Machine-learning estimates, not calculations

estimated r2SCAN+rVV10 predicts that TbHg (100) on NiSb (10-10) has an interface separation energy of 2.68 J/m².
estimated r2SCAN+rVV10 predicts that Ti3AlC (111) on Si (111) (remark: this method failed a lab check: work of separation) has an interface separation energy of 3.5 J/m².
estimated r2SCAN+rVV10 predicts that ScPt (110) on Nb3Sn (110) has an interface separation energy of 3.37 J/m².
estimated r2SCAN+rVV10 predicts that PrH2 (111) on Pd3Te2 (021) has an interface separation energy of 2.04 J/m².
estimated r2SCAN+rVV10 predicts that Fe (111) on CaSb2O6 (10-11) (remark: this method failed a lab check: work of separation) has an interface separation energy of 2.02 J/m².
estimated r2SCAN+rVV10 gives a Cd (0001) coating on MoB2 (10−14) (remark: this method has passed no lab check, and failed one on pairs that react) a work of interfacial separation per unit area of 1.75 J/m².
estimated r2SCAN+rVV10 gives YB12 (110) on Pd4S (100) an interface separation energy of 3.62 J/m².
estimated r2SCAN+rVV10 gives VIr3 (100) on SrS2 (001) (remark: this method failed a lab check: work of separation) an interface separation energy of 3.32 J/m².